Approximate values from a learned model for materials that may not exist:

Ag$_2$TeSeO$_7$ (space group P2$_1$)
functional: ML-DFT-r2SCAN
ΔH$_f$: -0.62 eV per atom

BaO (baria) (space group Fm$\bar{3}$m), N$_{\mathrm{O}}$ center
functional: ML-r2SCAN with HSE06 band edges
remark: further charges may be stable
(0/1−) defect level above the top of the valence band: 2.18 eV

BaCaGe (space group Pnma), one calcium and one barium atom with their lattice sites swapped, charge: 0
functional: ML-DFT-r2SCAN
site-exchange energy for two neighboring atoms: 0.42 eV

MgSO$_4$·4H$_2$O (space group P1)
functional: ML-r2SCAN+rVV10
conduction-band effective mass: 0.54 m_e

ZrSiS (zirconium silicon sulfide) (space group P4/nmm)
functional: ML-DFT-HSE06
estimated band gap: 0.00 eV

67.5HfO$_2$·24.5Ta$_2$O$_5$·7.9Al$_2$O$_3$ glass
functional: ML-r2SCAN+rVV10
remark: a learned potential made the glass
mass per unit volume: 8.25 g/cm³

Ag$_{31}$Si$_{11}$As$_{21}$Te$_{37}$ glass
functional: ML-DFT-r2SCAN
remark: a learned potential made the glass
static dielectric constant: 24.2

C$_3$HAg$_2$N$_3$O$_3$ (space group C2/c)
functional: ML-r2SCAN+rVV10
conduction-band effective mass: 2.09 m_e

amorphous Sb20Ge15Te40S25
functional: ML-r2SCAN with HSE06's shift
remark: a learned potential made the glass; this method failed a lab check
estimated E$_g$ (Tauc): 0.91 eV

SrPtGe (space group P2$_1$3), (210) slab
functional: ML-DFT-r2SCAN
surface energy σ: 1.03 J/m^2

amorphous Hf34B24Ba23Si19 oxide
functional: ML-r2SCAN with HSE06's shift
remark: a learned potential made the glass; this method failed a lab check
estimated E$_g$ (Tauc): 5.94 eV

RhIrIn$_4$ (space group P4/mmm), (100) slab
functional: ML-RPBE
DFT-RPBE CO adsorption energy: -1.48 eV

NbVTe$_2$Cl$_6$O$_2$F$_8$ (space group Pm)
functional: ML-DFT-HSE06
estimated band gap: 4.05 eV

49.3Ga$_2$O$_3$·50.7GeO$_2$ glass
functional: ML-DFT-r2SCAN
remark: a learned potential made the glass
static dielectric constant: 10.1

amorphous Nb66Zr34 oxide
functional: ML-r2SCAN with HSE06's shift
remark: a learned potential made the glass; this method failed a lab check
estimated E$_g$ (Tauc): 4.25 eV

La$_2$OSeF$_2$ (space group R$\bar{3}$m), Zr$_{\mathrm{i}}$ center, in the growth that favours it most
functional: ML-r2SCAN with HSE06 band edges
remark: further charges may be stable
defect formation enthalpy with the Fermi energy at midgap: 2.89 eV